# Values estimated by a neural network (not simulated directly)

With ML-r2SCAN+rVV10 with HSE06 band edges, we obtain for Ag(001) on YTaO4(−111) (M′-fergusonite structure) an n-type Schottky barrier height of 1.6 eV. Calculations on the sodium oxide (110)–rhodium(001) interface with ML-r2SCAN+rVV10 with HSE06 band edges yield an n-type Schottky barrier height of 1.0 eV. Calculations on Ag(111) on Y2O3(110) (bixbyite structure) with ML-r2SCAN+rVV10 with HSE06 band edges yield an n-type Schottky barrier height of 2.8 eV. Calculations on the yttrium orthoaluminate (100)–cobalt(0001) interface with ML-r2SCAN+rVV10 with HSE06 band edges yield an n-type Schottky barrier height of 3.3 eV.